Sc2CuSe (space group No. 166)
functional: ML-r2SCAN meta-GGA
interband part of Im ε(ω) at a photon energy of 1 eV: 23.2

Cs8Ba3ThSn2Rh6 (space group No. 148)
functional: ML-r2SCAN+rVV10
net spin moment: 0.001 μ_B/atom